- Ca2Ga6O11 [Pnnm]: ML-DFT-r2SCAN r2SCAN band gap without spin-orbit coupling 3.45 eV
- C12H18ZnN10O10Sb2 [P-1, triclinic]: ML-DFT-r2SCAN r2SCAN band gap without spin-orbit coupling 3.85 eV
- BaGaNbO5 (barium gallium niobium oxide) [C2/c, monoclinic]: ML-DFT-r2SCAN r2SCAN band gap without spin-orbit coupling 3.37 eV
- Mg6GeO8 [Fm-3m]: ML-DFT-r2SCAN r2SCAN band gap without spin-orbit coupling 5.15 eV
- C18H13BrSe [P-1, triclinic]: ML-DFT-r2SCAN r2SCAN band gap without spin-orbit coupling 2.81 eV
- CaLa3SbF16 [Cc, monoclinic]: ML-DFT-r2SCAN r2SCAN band gap without spin-orbit coupling 5.72 eV
- RbCaYBr6 [P-31c]: ML-DFT-r2SCAN r2SCAN band gap without spin-orbit coupling 5.02 eV
- CaAl2N2 (calcium aluminum nitride) [P6_3/mmc, hexagonal]: ML-DFT-r2SCAN r2SCAN band gap without spin-orbit coupling 1.20 eV